Please note that all values here are machine-learned estimates of the indicated method's results, not actual calculations or measurements. Some random noise has been added.

The ML-estimated r2SCAN+rVV10 result for the interfacial work of separation of Cr (110) bonded to Si2N2O (010) with silicon at 0.86 monolayer coverage in between (remark: this method failed its lab check) is 2.4 J/m2.
Method: ML-estimated HSE06; property: attachment energy (one extra neutral interstitial joining a neutral cluster, positive if bound); structure: a vacant site bordered by three Ga in substitutional positions in Si with the scandium interstitial attached; value: 2.08 eV.
Q: What is the ML-estimated r²SCAN interfacial segregation energy (energy at the preferred interface site, taking the semiconductor interior as zero) for the Hf5Ga3/SiGe (110) heterointerface hosting a single zinc atom replacing Si (remark: an idealized interface)? A: -1.16 eV.
When the B_i defect at the Zn/Si (001) interface (remark: an idealized interface) is treated with ML-estimated r²SCAN, the solute segregation energy (energy with the dopant at its preferred interface site less that with it in the semiconductor) is -2.2 eV.
We report the ML-estimated r2SCAN+rVV10 work of separation for Cu (111) deposited over aluminum at an areal density of 4.9 nm^-2 on MoO2 (-101) (remark: this method has passed no lab check, and failed one on pairs that react) as about 1.9 J/m2.
For the film-substrate work of separation (including relaxation, with the impurity remaining on the surface where it is more stable) for Ag (111) deposited over 11.6 manganese atoms per square nanometre on PtCoO2 (01-12) (remark: this method has passed no lab check, and failed one on pairs that react), the ML-estimated r2SCAN+rVV10 value is about 2.4 J/m2.
Using ML-estimated r²SCAN, we find that the bulk-to-interface segregation energy for interstitial vanadium at the Si (001) face beneath a layer of Mg (remark: an idealized interface) is -1.3 eV.
Within the ML-estimated r²SCAN approximation, the dopant segregation energy (positive if the dopant prefers the semiconductor interior to every interface site) for one oxygen atom in an interstitial position at the interface of LaOs2 on Si (111) (remark: an idealized interface) takes the value -2.28 eV.
The ML-estimated HSE06 value of the binding energy for one hafnium atom in place of a host Te atom adjacent to an adsorbed hafnium atom in 1L-MoTe2 (remark: all defects neutral) is 1.0 eV.
In the ML-estimated r²SCAN description of Sn (100) on TaSi2 (10-11) with titanium at a dose of 1.1e15 cm^-2 where the two meet (remark: not checked against measurements), the interfacial work of separation is about 2.9 J/m2.
ML-estimated HSE06 puts the incremental binding energy (separate cluster and interstitial minus the combined complex, all neutral) for interstitial chromium trapped by a dopant-vacancy complex of composition Al3V in diamond-cubic Ge (Fd-3m) at 2.61 eV.
For interstitial Ag next to interstitial Cu in HfSiO4 (I41/amd), the binding energy Eb (energy released on pairing) for neutral pair from neutral constituents expected from ML-estimated HSE06 is 0.63 eV.
According to ML-estimated r²SCAN, the interface segregation energy (lowest-energy interface site minus semiconductor bulk site) for the zinc interstitial at the junction of TaGe2 (CrSi2 type) and Si (110) (remark: an idealized interface) equals -2.4 eV.
Entry for the RuAl (110)/MgAl2O4 (001) interface with fluorine at 6.9 atoms per nm² (remark: not checked against measurements): ML-estimated r²SCAN relaxed separation work = about 0.5 J/m2.
For Ni (111)/α-silicon nitride-structured Si3N4 (0001) with hydrogen at a coverage of 0.44 ML between film and substrate (remark: this method failed its lab check), we find the ML-estimated r2SCAN+rVV10 interfacial work of separation (both surfaces relaxed, impurity retained by the one that binds it more strongly) to be 1.7 J/m2.
The ML-estimated r²SCAN result for the relaxed film-substrate work of separation of the Pd (111)/BeO (10-10) interface with an amount of hydrogen equivalent to 3/4 ML (remark: not checked against measurements) is 0.1 J/m2.
Within the ML-estimated r²SCAN approximation, the relaxed separation energy per unit area for Pd (111) on La2O3 (0001) with nitrogen impurities at 1.3e15 cm⁻² trapped beneath the film (remark: not checked against measurements) takes the value 0.1 J/m2.
ML-estimated HSE06 puts the pairing energy (neutral defects, energy released on pairing) for the Tiᵢ-Hf_Zr associate in zirconium(IV) silicate (ZrSiO₄) (I4₁/amd) at about 1.03 eV.
